Estimates from a network trained on simulations for real and hypothetical materials (not calculations).

We ran ML-r²SCAN on CaY$_{2}$Zn$_{2}$CuAg$_{9}$ (space group C2/m, monoclinic) and found that its formation energy from the elements is -0.18 eV per atom.
We ran ML-r²SCAN+rVV10 on NaF (sodium fluoride) (space group Fm-3m, cubic) and found that its shear modulus is 36.1 GPa.
When SrCd2Br6 (space group Pbcn) is calculated with ML-HSE, the predicted E$_{g}$ is 3.95 eV.
We ran ML-r²SCAN+D4 on Ta$_{2}$V$_{3}$As$_{3}$S$_{4}$ (space group Cm, monoclinic) and found that its K$_{0}$ is 85 GPa.
We ran ML-r²SCAN+rVV10 on I4/mmm Cs2HgO2(001) on P-4m2 Si3Ge(210) [diamond structure (310)] (remark: this method failed a lab check) and found that its interfacial work of separation is 0.30 J/m2.
When Ti$_{2}$Pd$_{3}$Y$_{4}$ (space group C2/m, monoclinic) is calculated with ML-r²SCAN, the K$_{0}$ is 81 GPa.
When Tm2SnH2O5 (space group P-42m) (at 300 K) is calculated with ML-r²SCAN, the phonon thermal conductivity of the isotopically pure crystal is 3.7 W/mK.
When amorphous Si73Ta14La13 oxide is calculated with an ML model of a learned potential, the density is 3.42 g/cm³.
When Eu$_{2}$Au$_{6}$Al$_{3}$ (space group I4/mmm, tetragonal) is calculated with ML-r²SCAN, the Drude plasma energy ħΩ_p is 3.76 eV.
We ran an ML model of a learned potential on amorphous Ge33As20Te41S6 and found that its density is 5.01 g/cm³.
When LiIrGa2 (space group Fm-3m) is calculated with ML-r²SCAN, the room-temperature resistivity is 13.5 μΩ cm.
We ran ML-r²SCAN on Ra$_{4}$SrSn$_{11}$O$_{16}$(011) (space group Pm, monoclinic) and found that its surface formation energy is 0.43 J/m2.
When KZnBe$_{3}$F$_{9}$ (space group P-6c2, hexagonal) is calculated with ML-r²SCAN (remark: without LO-TO splitting), the highest-frequency Γ mode without LO–TO splitting is 961 cm⁻¹.
When amorphous SiO2/HfO2 with an oxide layer of 75% Ba and 25% Te is calculated with ML-r²SCAN (remark: a learned potential made the glass; this method failed a lab check; the HfO2 is largely crystalline), the threshold voltage shift ΔV$_{th}$ is -1.191 V.
We ran ML-RPBE on AgGa(010) (space group Pnma, orthorhombic) and found that its surface formation energy is 0.50 J/m2.
We ran ML-r²SCAN on crystalline Hf$_{3}$Cr in contact with Al$_{2}$O$_{3}$ (remark: a learned potential made the glass) and found that its rigid work of separation is 4.10 J/m2.
We ran ML-r²SCAN on NaTa$_{2}$ZrN$_{4}$ (space group R3m, rhombohedral) and found that its K$_{0}$ is 197 GPa.
When K2SnTe2Se (space group R32) is calculated with ML-r²SCAN, the effective mass of a hole (m*$_{h}$) is 1.40 mₑ.
We ran ML-r²SCAN+rVV10 on ordered Rb$_{1.5}$Na$_{0.5}$AuP (space group Pm, monoclinic) and found that its average electron effective mass is 0.34 mₑ.
When a monoclinic GdTaO$_{4}$(001)/rhombohedral B(11-20) stack is calculated with ML-r²SCAN+rVV10 with HSE06 band edges (remark: 4f levels left out), the valence band offset (film relative to the substrate) is -4.77 eV.
We ran ML-r²SCAN+rVV10 on cubic GaSb(110)/cubic CdTe(100) (remark: this method failed a lab check) and found that its interfacial work of separation is 0.57 J/m2.
We ran ML-r²SCAN on a dilute Co impurity in Au (gold) and found that its enthalpy of dissolution of the solute from its elemental form is 0.64 eV.
When Ta$_{3}$N$_{5}$(110) (pseudobrookite type) with a Hf(0001) overlayer is calculated with ML-r²SCAN+rVV10 (remark: this method failed a lab check), the interfacial work of separation is 3.29 J/m2.
When a dilute Co impurity in Ru (ruthenium metal) (space group P6$_{3}$/mmc, hexagonal) is calculated with ML-r²SCAN, the enthalpy of dissolution of the solute from its elemental form is 0.57 eV.